ML estimates for known or invented materials (not first-principles results).

Ag2GeTe2S (Cmc2_1), silver-site vacancy (V_Ag) / ML-r²SCAN+rVV10 with HSE06 band edges (remark: further charges may be stable) / acceptor ionization energy (0/-): 0.1 eV
Ca3SnO (F-43m), Ca vacancy / ML-HSE06 (remark: further charges may be stable) / acceptor ionization energy (0/-): 0.0 eV
Ga4SiO8 (C2/m), nitrogen atom occupying an oxygen lattice site (N_O) / ML-r²SCAN with HSE06 band edges (remark: further charges may be stable) / acceptor ionization energy (0/-): 1.8 eV
MgAg2F8 (P2_1/c), silver interstitial (Ag_i) / ML-DD-RSH-CAM (remark: further charges may be stable) / acceptor ionization energy (0/-): 5.5 eV
TiSeS2 (P2_1/m), sulfur-site vacancy (V_S) / ML-DD-RSH-CAM (remark: further charges may be stable) / acceptor ionization energy (0/-): 0.6 eV
AgRbSe4 (P2_12_12_1), antimony atom occupying a selenium lattice site (Sb_Se) / ML-r²SCAN+rVV10 with HSE06 band edges (remark: further charges may be stable) / acceptor ionization energy (0/-): 1.1 eV
TiSr6O8 (Fm-3m), aluminum atom occupying a titanium lattice site (Al_Ti) / ML-r²SCAN with HSE06 band edges (remark: further charges may be stable) / acceptor ionization energy (0/-): 1.3 eV
ZrCa3Si2O9 (P2_1/c), lithium atom occupying a calcium lattice site (Li_Ca) / ML-r²SCAN with HSE06 band edges (remark: further charges may be stable) / acceptor ionization energy (0/-): 1.5 eV